FrSbS3 in Fddd
functional: ML-HSE
predicted band-gap energy: 2.67 eV

Sc₄Ta₈Mn₃S₂₄ in P6₃/mmc, no. 194
functional: ML-HSE
predicted band-gap energy: 0.00 eV

FrTlF₂ in C2/m, no. 12
functional: ML-HSE
predicted band-gap energy: 4.48 eV

Sb2P2S6 in P21/c
functional: ML-HSE06 with spin-orbit coupling
predicted band-gap energy: 2.51 eV